Estimates, from a fitted model

Table. ML-estimated formation enthalpy per atom [eV/atom].
Sc$_{2}$I$_{3}$N is -1.60
Mg2Zr is -0.08
CdPd2 is -0.37
Al$_{3}$Rh$_{2}$ is -0.93
YW6Se8 is -0.66
YNb$_{3}$ is 0.00
MgNb2O4 is -2.76
AgSb is 0.02
AgNdF4 is -3.25
germanium antimonide is -0.02
La3Pd4 is -0.89
AlCoLi is -0.26
CuTlO2 is -0.76
CoSe$_{0.0534}$S$_{0.8366}$ is -0.50
Si$_{0.25}$Ti$_{0.75}$H$_{1.5}$ is -0.48
Pb$_{3}$Ni$_{5}$ is -0.02
ZnF is -1.87
Rb4Sn9 is -0.26
DyAl$_{3}$ is -0.45
RbGe$_{2}$N$_{3}$ (Cmc2$_{1}$) is -0.37
Fe3Mo is 0.02
Ni$_{3}$O$_{2}$F$_{2}$ is -1.71
GeC2Cl10 is -0.57
Re$_{3}$P$_{7}$ is -0.47
cesium hexachlororuthenate is -1.54
ZrN2 is -1.27
thallium trichloride is -0.82
Ag$_{5}$Hf$_{2}$F$_{13}$ is -2.58
Hf$_{3}$Cu$_{4}$ is -0.15
LaClSe is -2.50
Ba$_{3}$Pt$_{2}$ is -0.73
NbP$_{5}$ is -0.40